Approximate values from a learned model for materials that may not exist (not calculations):

Within ML-r2SCAN+rVV10 with HSE06 band edges, a tetragonal TaAs (001) contact on wurtzite-stannite Cu<sub>2</sub>HgSiS<sub>4</sub> (010) (remark: this method failed a lab check) is found to have an electron Schottky barrier of 0.79 eV. Within ML-r²SCAN, Mg<sub>6</sub>PdIn (No. 123) is found to have a resistivity ρ at 300 K of 8.1 μΩ·cm. Within ML-r2SCAN+rVV10 with HSE06 band edges, an Er<sub>La</sub> center in LaPS<sub>4</sub> (No. 142) (in the growth limit that most favours this defect) (remark: further charges may be stable) is found to have a defect formation energy E^f for a mid-gap Fermi level of 0.28 eV. NiGeTe (No. 29) was studied in ML-r2SCAN+rVV10, where its plasma energy equals 1.68 eV. an Er<sub>3</sub>Si<sub>5</sub>/AlGaSb<sub>2</sub> (110) Schottky junction was studied in ML-r²SCAN, where its specific interface energy γ<sub>i</sub> equals 0.22 J/m2. Within ML-r2SCAN+rVV10, germanium-arsenic-tellurium-selenium glass (15 at.% Ge, 8 at.% As, 74 at.% Te and 3 at.% Se) (remark: a learned potential made the glass) is found to have a formation energy per atom (E<sub>form</sub>) of 0.08 eV atom⁻¹. Within ML-HSE06 on a learned potential's paths, K interstitial migration in K<sub>2</sub>MgV<sub>2</sub>O<sub>7</sub> (No. 113) (ion charge: 2, path: the easiest) is found to have a migration barrier E<sub>m</sub> of 0.32 eV. BaErAl<sub>3</sub>SnO<sub>3</sub>N<sub>4</sub> (No. 186) was studied in ML-r2SCANh, where its static dielectric constant ε<sub>0</sub> equals 13.4. ScZrNbO<sub>6</sub> (No. 4) was studied in ML-HSE06, where its high-frequency dielectric constant ε<sub>∞</sub> equals 4.65. C<sub>2</sub>H<sub>6</sub>N<sub>8</sub>O<sub>3</sub> (No. 2) was studied in ML-r2SCAN+rVV10 (remark: without LO-TO splitting), where its maximum zone-center phonon frequency (no LO-TO splitting) equals 3274 1/cm. Within ML-DD-RSH-CAM, Ir on Bi's site in Bi2TeSe2 (R-3m) (remark: further charges may be stable) is found to have a (-/0) charge transition level above the VBM of 0.67 eV. the KNdSe<sub>2</sub>(10-14) surface (No. 166) was studied in ML-r2SCAN+rVV10 (remark: 4f levels left out), where its IP equals 4.94 eV.